Estimated by a model fitted to DFT

According to surrogate HSE06, substitutional Cl on the C site and the Cl_C substitutional defect on neighbouring sites in 4H-SiC has a binding energy (positive if they attract) (between neutral defects) of 1.17 eV.